# Approximate values from a learned model for real and hypothetical materials (not simulated directly)

Formula & Symmetry & System & Theory & Remark & Result \\
\hline
GaPd3 & I4/mmm & - & ML-DFT (r2SCAN) & without LO-TO splitting & maximum zone-center phonon frequency (no LO-TO splitting) 212 cm⁻¹ \\
AgInCr4S8 & F-43m & interstitial Ag & ML-r2SCAN+rVV10 with HSE06 band edges & further charges may be stable & transition level ε(0/+) measured from the VBM 1.6 eV \\
monoclinic Ta2Se3(10-1) on an orthorhombic Bi2TeO5(100) substrate & - & - & ML-r2SCAN+rVV10 with HSE06 band edges & this method failed a lab check & n-type Schottky barrier 0.8 eV \\
cubic Ar(110)/cubic SrCl2(110) heterostructure, fit 2 & - & - & ML-r2SCAN+rVV10 with HSE06 band edges & - & valence band offset ΔEv (positive if lower in the substrate) -3.9 eV \\
AlMoO3 & R-3 & Mo on Al's site, in the growth that favours it most & ML-r2SCAN with HSE06 band edges & further charges may be stable & formation energy for EF in the middle of the band gap 0.8 eV \\
Mg3Ga4Se9 & C2 & (10-3) slab & ML-r2SCAN+rVV10 & - & valence band maximum below the vacuum level 6.1 eV \\
Zr4CoPdAs2 & Pm & - & ML-DFT (r2SCAN) & - & formation energy from the elements -0.9 eV/atom \\
amorphous Y-doped ZrO2 (8 cation % Y) & - & - & ML-DFT (r2SCAN) & a learned potential made the glass & DC dielectric constant 24 \\